This document contains no calculations or measurements, only machine-learned estimates of what each named method would give. Some random noise has been added.

System: a single Sb atom replacing Si sitting between the amorphous Ba0.8La0.2O1.1 film and the Si(001) surface (remark: an idealized interface; a learned potential made the glass); functional: surrogate r2SCAN; interface segregation energy (lowest-energy interface site minus semiconductor bulk site): about 0.0 eV.
With the surrogate r2SCAN+rVV10 functional, the relaxed adhesion energy (work per area to split the interface, minimized over which surface keeps the impurity) for CuAu(101) on TaC(001) (rock salt structure) with 10.1 atoms/nm² of H where the two meet (remark: this method has passed no lab check, and failed one on pairs that react) works out to about 1.2 J/m².
The surrogate HSE06 prediction for the complex binding energy (sum of the two neutral formation energies minus that of the neutral pair) of the Li interstitial trapped at an empty Si lattice site in SiGe, ordered as zinc blende (the real alloy is random) is about 2.1 eV.
Surrogate HSE06 predicts the incremental interstitial binding energy for an extra Ag atom between lattice sites held at a vacancy whose nearest neighbours include four B in Si (remark: all defects neutral) to be 3.44 eV.
For the neutral-interstitial binding energy of the defect in germanium made by adding the Pt interstitial to the dopant-decorated vacancy B3V, surrogate HSE06 yields 4.26 eV.
This section concerns HfO2(101) (tetragonal zirconia structure) covered first with C at an areal density of 4.5 nm^-2 and then with Al(111) (remark: not checked against measurements), whose impurity-modified work of separation in surrogate r2SCAN is 1.51 J/m2.
The surrogate HSE06 number for the neutral-pair binding energy (positive when the pair is more stable than its separate neutral parts) of Ag on the Ge sublattice and a single Mn interstitial on neighbouring sites in Ge is 1.73 eV.
According to surrogate HSE06, the incremental binding energy (separate cluster and interstitial minus the combined complex, all neutral) for interstitial C attached to a complex of one vacancy and four N on adjoining lattice sites in silicon equals 1.66 eV.
The short answer is that the surrogate r2SCAN+rVV10 impurity-modified work of separation for the NiAl(110)-on-Y-ended aluminium diboride-type YB2(11-21) interface carrying 0.71 ML of Ti (remark: this method has passed no lab check, and failed one on pairs that react) is 2.81 J/m².
In the case of Rh(111) deposited over H at a coverage of 0.59 ML on SiO2(111) (α-cristobalite structure) (remark: not checked against measurements), the interfacial work of separation (both surfaces relaxed, impurity retained by the one that binds it more strongly) from surrogate r2SCAN is 0.3 J/m2.
Method: surrogate HSE06; property: binding energy (neutral pair relative to its separate neutral parts, positive if bound); structure: interstitial N in the first coordination shell of interstitial O in MgO; value: about 1.62 eV.
Within surrogate HSE06, the neutral-state binding energy for a single O atom replacing As directly beside an extra O atom between lattice sites in BAs (F-43m) comes to 3.5 eV.
Using surrogate r2SCAN, we find that the segregation energy (best interface site versus semiconductor bulk, negative values favour pile-up) for Ta at an interstitial site at the interface of SiGe(001) with an overlayer of IrSi (remark: an idealized interface) is -2.0 eV.
What does surrogate r2SCAN give for the segregation energy (minimum dopant energy over interface sites minus its energy within the semiconductor) of substitutional Se on the Si site at an interface site in the Cr3Si (A15)/SiGe(001) stack (remark: an idealized interface)? about -2.0 eV.
At the surrogate HSE06 level, the neutral-state binding energy for an extra Fe atom between lattice sites and one Zr atom in an interstitial position on neighbouring sites in Al2O3 (R-3c) is about 0.35 eV.
Next is TiN(001) on bixbyite-type Y2O3(110) with 12.6 atoms of P per square nanometre where the two meet (remark: not checked against measurements), where surrogate r2SCAN puts the interfacial work of separation at 0.47 J/m2.
What does surrogate HSE06 give for the pairwise binding energy of F at a site normally held by O and S substituting for O side by side in anatase TiO2 (remark: all defects neutral)? -0.3 eV.
